Estimated by a model fitted to DFT

ML-estimated r2SCAN gives diffusion of O-site Si via O vacancies in monoclinic HfO2 (P21/c) (monoclinic, charge state 0) a migration barrier of 2.85 eV.